Bi2Pd8Mn in #71 by ML-r²SCAN => ΔHf -0.28 eV/atom
Au3Cu3Ga8K2 in #15 by ML-r2SCAN+rVV10 => ΔHf -0.18 eV/atom
CuZnAgCoTe4 in P4/mmm by ML-r2SCAN+rVV10 => ΔHf -0.06 eV/atom
BiMg5Te6 in #12 by ML-r2SCAN+rVV10 => ΔHf -0.81 eV/atom